# Machine-learning estimates for possibly hypothetical materials

* Ga2O3 (C2/m, No. 12), interstitial hydrogen: an ML model of the study of a defect (r²SCAN, against HSE06's band edges) (remark: further charges may be stable) defect's formation energy in mid-gap, under the growth that favours it -0.04 eV
* InGaAs2 (P-4m2), interstitial As, in the growth that favours it most: ML-r²SCAN+rVV10 with HSE06 band edges (remark: further charges may be stable) formation energy with Fermi level in mid gap 2.58 eV
* Mg2SiO4 (Fd-3m), Zr on O's site, in the growth that favours it most: ML-r²SCAN with HSE06 band edges (remark: further charges may be stable) formation energy with Fermi level in mid gap 6.58 eV
* AgCdGaS3 (Cm), Br on S's site, in the growth that favours it most: ML-r²SCAN+rVV10 with HSE06 band edges (remark: further charges may be stable) formation energy with Fermi level in mid gap 0.60 eV
* WSeS (P-6m2), Re on W's site, in the growth that favours it most: ML-r²SCAN+rVV10 with HSE06 band edges (remark: further charges may be stable) formation energy with Fermi level in mid gap 0.38 eV
* Ga3InN4 (Cm), Fe on In's site: an ML model of the study of a defect (r²SCAN, against HSE06's band edges, with one trapped carrier's self-interaction removed) (remark: further charges may be stable) defect's formation energy in mid-gap, under the growth that favours it 0.40 eV
* Zn3FeSe4 (P-43m, No. 215), antisite zinc on the selenium sublattice, growth conditions giving the lowest defect formation energy: ML-r²SCAN with HSE06 band edges (remark: further charges may be stable) formation energy with Fermi level in mid gap 3.12 eV
* Al2SiTe (I-42d, No. 122), nitrogen-for-silicon substitution, growth conditions giving the lowest defect formation energy: ML-r²SCAN+rVV10 with HSE06 band edges (remark: further charges may be stable) formation energy with Fermi level in mid gap 2.57 eV
* Ga3TaO7 (C2221, No. 20), antisite tantalum on the gallium sublattice, growth conditions giving the lowest defect formation energy: ML-r²SCAN with HSE06 band edges (remark: further charges may be stable) formation energy with Fermi level in mid gap -1.36 eV
* PbCd2O4 (Pbam, No. 55), oxygen self-interstitial, growth conditions giving the lowest defect formation energy: ML-r²SCAN with HSE06 band edges (remark: further charges may be stable) formation energy with Fermi level in mid gap 2.13 eV
* Bi2Cu2O5 (P21/m, No. 11), tungsten-for-bismuth substitution, growth conditions giving the lowest defect formation energy: ML-r²SCAN with HSE06 band edges (remark: further charges may be stable) formation energy with Fermi level in mid gap 2.62 eV
* GaBO3 (R-3c), interstitial Cu: an ML model of the study of a defect (r²SCAN, against HSE06's band edges) (remark: further charges may be stable) defect's formation energy in mid-gap, under the growth that favours it 4.22 eV
* ordered In0.5Ga0.5P (R3m, No. 160), bismuth-for-indium substitution, growth conditions giving the lowest defect formation energy: ML-r²SCAN with HSE06 band edges (remark: further charges may be stable) formation energy with Fermi level in mid gap 1.44 eV
* GaCrSe3 (Pnma, No. 62), antisite selenium on the gallium sublattice, growth conditions giving the lowest defect formation energy: ML-r²SCAN+rVV10 with HSE06 band edges (remark: further charges may be stable) formation energy with Fermi level in mid gap 1.63 eV
* Cu2ZnSnS4 (I-4, No. 82), titanium-for-copper substitution, growth conditions giving the lowest defect formation energy: ML-r²SCAN with HSE06 band edges (remark: further charges may be stable) formation energy with Fermi level in mid gap 2.18 eV
* Cs2CeBi2S6 (C2/m, No. 12), strontium-for-cesium substitution, growth conditions giving the lowest defect formation energy: ML-r²SCAN+rVV10 with HSE06 band edges (remark: further charges may be stable) formation energy with Fermi level in mid gap 0.53 eV